Machine-learning estimates for possibly hypothetical materials (not simulated directly)

* PrMg (100) contact on BiCuS2 (001): ML-r²SCAN+rVV10 with HSE06 band edges (remark: this method failed a lab check; 4f levels left out) Schottky barrier height for electrons 0.1 eV
* I4/mmm In(101) on Fd-3m C(100): ML-r²SCAN+rVV10 with HSE06 band edges (remark: this method failed a lab check) Schottky barrier height for electrons 4.3 eV